Machine-learning estimates, not calculations

Crystal  Case  Method  Pairing energy (Ca$_{\mathrm{Hf}}$[0] + Mn$_{\mathrm{i}}$[3+] -> (Ca$_{\mathrm{Hf}}$-Mn$_{\mathrm{i}}$)[3+], positive if bound) [eV]
monoclinic HfO$_{2}$  Ca–Mn complex (Ca$_{\mathrm{Hf}}$–Mn$_{\mathrm{i}}$)  estimated HSE  2.51